formula; space group; theory; r2SCAN band gap with spin-orbit coupling [eV]
Ag2 Ba1 Ge1 S3 Te1; P1, no. 1; ML-r2SCAN + spin-orbit coupling; 0.72